Neural-network predictions for known or invented materials

Crystal, Symmetry, Theory, Estimated bandgap energy [eV]
K₂TlInBr₄, "P2/m, No. 10", ML-r2SCAN+rVV10, 3.00
Nb₄Tc₃Fe₂, "P3̄m1, No. 164", ML-r2SCAN, 0.00